Surrogate-model predictions

β-Ga2O3 (C2/m), complex of a chlorine-on-oxygen substitution and a vanadium interstitial defect
functional: ML-predicted HSE06
binding energy for neutral defects (positive = bound): 0.04 eV

zinc-blende InP, antimony in place of one indium atom next to an iron atom at an interstitial site
functional: ML-estimated HSE06
complex binding energy with E_F at mid-gap: -0.12 eV

monoclinic ZrO2, nearest-neighbour pair of Zr at an interstitial site and one F atom in place of a host O atom
functional: ML-estimated HSE06
pair binding energy (F_O(+1) + Zr_i(+3) → F_O–Zr_i(+4)): -0.54 eV

α-quartz SiO2, N-on-O substitution directly beside a single Se atom replacing O
functional: estimated HSE06
remark: shallow levels aren't counted
transition level above valence band (+3/+2): 0.11 eV

monoclinic HfO2, complex of an extra Mn atom between lattice sites and P at a site normally held by Hf at nearest-neighbour separation
functional: ML-estimated HSE06
remark: shallow levels aren't counted
thermodynamic charge transition level (-3/-4) from the valence band: 5.49 eV

wurtzite ZnO, interstitial vanadium diffusion, +4 charge state
functional: ML-estimated HSE06
migration barrier: 1.45 eV

wurtzite AlN, complex of an Ag_Al substitution and B substituting for Al
functional: ML-HSE06
remark: shallow levels aren't counted
transition level below conduction band (0/-1): 4.32 eV

c-Si, Pd_Si-Ni_i pair
functional: ML-estimated HSE06
pair binding energy at total charge -1: 0.53 eV

sinoite (Si2N2O), complex of the N vacancy and an empty O lattice site at nearest-neighbour separation
functional: estimated HSE06
defect-pair binding energy for v_N(-1) + v_O(0) → v_N–v_O(-1): 0.83 eV

4H-SiC, Al on Si's site next to F on C's site
functional: ML-HSE06
remark: shallow levels aren't counted
+2/0 level, VBM-referenced: 1.56 eV

BeO (P63mc), O-site Cl with an adjacent O vacancy in charge state -1, wurtzite
functional: ML-r2SCAN
migration energy: 5.89 eV

C (Fd-3m), F_i-Li_i complex
functional: ML-predicted HSE06
energy gain upon F_i(-1) + Li_i(+1) → F_i–Li_i(0): 2.02 eV

cubic CdTe, C-on-Te substitution as a nearest neighbour of P at a site normally held by Te
functional: ML-HSE06
charge-neutral pair binding energy: 0.35 eV

rhombohedral LaAlO3, As on interstitial sites [+1]
functional: ML-r2SCAN
migration enthalpy: 1.32 eV

Hf0.5Zr0.5O2 in hafnia's polar orthorhombic form, with Hf and Zr in alternate (001) planes, hydrogen atom at an interstitial site beside rhenium substituting for hafnium
functional: ML-HSE06
remark: shallow levels aren't counted
-3/-4 level relative to the VBM: 5.22 eV

MgO, P in interstitial configuration in the +1 charge state, rock-salt
functional: estimated HSE06
migration barrier: 1.27 eV

wurtzite GaN (P63mc), F occupying one N site directly beside interstitial Ga
functional: ML-predicted HSE06
charge-neutral pair binding energy: 1.93 eV

hexagonal La2O3, Cu_i defect paired with Se on the O sublattice at nearest-neighbour distance
functional: estimated HSE06
remark: shallow levels aren't counted
thermodynamic charge transition level (+1/-1) from the valence band: 4.47 eV

Y2O3 (Ia-3), Cl_O bound to a nearest-neighbour O vacancy with charge +1, bixbyite
functional: ML-r2SCAN
migration enthalpy: 2.67 eV

zinc-blende SiGe, P on Si's site next to Y on Si's site, an ordered alloy
functional: ML-predicted HSE06
binding energy (positive if they attract) (between neutral defects): 1.32 eV

anatase (TiO2), nearest-neighbor pair of a Mn_i interstitial and a vacancy on the Ti site
functional: surrogate HSE06
pair binding energy (v_Ti(-1) + Mn_i(+2) → v_Ti–Mn_i(+1)): 3.7 eV

alpha-Al2O3, Ti on Al's site next to interstitial F
functional: ML-HSE06
energy lowering upon pairing, Ti_Al(+1) + F_i(0) → Ti_Al–F_i(+1): 0.32 eV

2H-WSe2 (P63/mmc), one Ni atom in an interstitial position in the first coordination shell of the Sb_W substitutional defect
functional: ML-HSE06
energy released by the reaction Sb_W(-1) + Ni_i(0) → Sb_W–Ni_i(-1): 0.08 eV

zinc-blende GaSb, nearest-neighbor pair of Te substituting for Sb and substitutional Hf on the Ga sublattice
functional: ML-estimated HSE06
binding energy (attraction positive) for Hf_Ga(+1) + Te_Sb(+1) → Hf_Ga–Te_Sb(+2): -0.2 eV